Properties predicted by machine learning (not simulated directly).

| Compound | Symmetry | Theory | Spin-splitting energy ΔE (VB) [meV] |
|---|---|---|---|
| O2SeY2 | #139 | ML-r2SCAN + SOC | 0.00 |
| In2Mo3O18Sc4 | #4 | ML-r2SCAN + SOC | 0.14 |
| K4Pt(AsO4)2 | C2/m | ML-r2SCAN + SOC | 0.00 |
| CCl4CuGaO | #2 | ML-r2SCAN + SOC | 0.00 |